1. VN(100)/single-layer WS2: ML-r2SCAN+rVV10 rigid work of separation 0.57 J m-2
2. RhTe2/single-layer ZrNCl: ML-r2SCAN+rVV10 rigid work of separation 0.22 J m-2
3. TaN(100)/single-layer SnO: ML-r2SCAN+rVV10 rigid work of separation 1.64 J m-2
4. As(0001)/single-layer BiOI: ML-r2SCAN+rVV10 rigid work of separation 0.23 J m-2
5. NiAl(110)/single-layer MoTe2: ML-r2SCAN+rVV10 rigid work of separation 0.78 J m-2
6. monolayer α-In2Se3 (octahedral In down) on Zr(0001): ML-r2SCAN+rVV10 rigid work of separation 6.28 J m-2
7. ZrSiS/single-layer WSe2: ML-r2SCAN+rVV10 rigid work of separation 0.31 J m-2
8. monolayer MoS2 on TiS2: ML-r2SCAN+rVV10 rigid work of separation 0.28 J m-2
9. monolayer phosphorene on Zn(10-10): ML-r2SCAN+rVV10 rigid work of separation 0.51 J m-2
10. monolayer ZrNCl on TiN(110): ML-r2SCAN+rVV10 rigid work of separation 1.18 J m-2
11. Zn(0001)/single-layer SnO: ML-r2SCAN+rVV10 rigid work of separation 0.40 J m-2
12. monolayer GaTe on Re(0001): ML-r2SCAN+rVV10 rigid work of separation 1.16 J m-2
13. Pt3Sn(111)/single-layer BiOCl: ML-r2SCAN+rVV10 rigid work of separation 0.34 J m-2
14. Ta2Se/single-layer ZrS3: ML-r2SCAN+rVV10 rigid work of separation 0.35 J m-2
15. In(001)/single-layer PdSe2: ML-r2SCAN+rVV10 rigid work of separation 0.68 J m-2
16. monolayer phosphorene on PtTe2: ML-r2SCAN+rVV10 rigid work of separation 0.33 J m-2
17. monolayer BiOI on TiC(100): ML-r2SCAN+rVV10 rigid work of separation 0.33 J m-2
18. monolayer ZrSe2 on NbN(100): ML-r2SCAN+rVV10 rigid work of separation 1.42 J m-2
19. Td-MoTe2/single-layer WSe2: ML-r2SCAN+rVV10 rigid work of separation 0.27 J m-2
20. monolayer WSe2 on Cr(110): ML-r2SCAN+rVV10 rigid work of separation 1.42 J m-2
21. Ta(110)/single-layer GaS: ML-r2SCAN+rVV10 rigid work of separation 4.96 J m-2
22. TaSe2/single-layer TiS3: ML-r2SCAN+rVV10 rigid work of separation 0.29 J m-2
23. monolayer MoSe2 on NiTe2: ML-r2SCAN+rVV10 rigid work of separation 0.30 J m-2